Estimates, from a fitted model

Table. ML-estimated shear modulus [GPa].
Mg1.2Cd1.8Sb1.4925Bi0.4975Te0.01 14.9
Al1 N4 Si1 Ti6 127
PtTlF5 11.9
C1 Pb1 Ta2 68
Al1 Sn9 (C2/m, #12) 16.1
Gd0.1Ho1.9O3 67
AsF4.9Cl0.1 5.4
SiC1.017P0.0012B0.0138 183
C12 Mo4 Ti5 W3 214
O5 Si4 53
Al2 Ca1 Gd2 O7 (I4/mmm, #139) 112
B2 Si1 Ti5 116
Mn2.43Fe0.423Cr0.047Ca0.12Al1.98Si3O12 96
Ti2Mn6SiSn4 59
Ga1 Li2 Mn1 25.8
B1 Ca3 O3 P1 45.0